{"compound": "Ca1 O6 Os1 Y2", "space_group": "R3", "method": "ML-r²SCAN", "high-frequency relative permittivity": 4.98}
{"compound": "C5H3BrN2S", "space_group": "P2_1/c", "method": "ML-HSE", "high-frequency relative permittivity": 3.33}
{"compound": "Al4 Cu1 Mn2 Na1 Te8", "space_group": "P2_1/c", "method": "ML-r²SCAN", "ε_∞ (r2SCAN)": 6.73}
{"compound": "Li2YPuS4", "space_group": "P2/m", "method": "ML-r2SCAN and r2SCAN+rVV10", "high-frequency relative permittivity": 5.95}
{"compound": "Ga1 O8 P2 Y1", "space_group": "Pbcn", "method": "ML-r²SCAN", "ε_∞ (r2SCAN)": 2.98}
{"compound": "Na1 P1 S3", "space_group": "P4_2/mnm", "method": "ML-HSE", "high-frequency relative permittivity": 3.79}
{"compound": "Br4 Ga1 Li1", "space_group": "P2_1/c", "method": "ML-r²SCAN", "ε_∞ (r2SCAN)": 3.21}
{"compound": "Bi3 K1 Li2 Te6", "space_group": "Cm", "method": "ML-HSE", "high-frequency relative permittivity": 12.6}
{"compound": "Ba19 Li1 Np3 O18 Sb6", "space_group": "P-1", "method": "ML-HSE", "high-frequency relative permittivity": 5.75}
{"compound": "Ca3 Mn2 O12 Si3", "space_group": "I4_1/a", "method": "ML-r2SCAN+U and HSE06", "high-frequency relative permittivity": 3.44}
{"compound": "Al1 F8 H1 Si1", "space_group": "Cc", "method": "ML-HSE", "high-frequency relative permittivity": 1.86}
{"compound": "I1 Na1 O6 Pb2", "space_group": "P2_1/c", "method": "ML-r²SCAN", "high-frequency relative permittivity": 4.47}